# Properties predicted by machine learning for known or invented materials (not simulated directly)

When CoMgO18Sb4Sr6 in P-1, No. 2 is calculated with ML-DFT-HSE06, the estimated band gap is 3.04 eV.
We ran ML-DFT-r2SCAN on SiO2-Y2O3 glass (molar ratio 71:29) (remark: a learned potential made the glass) and found that its formation energy is -3.33 eV/atom.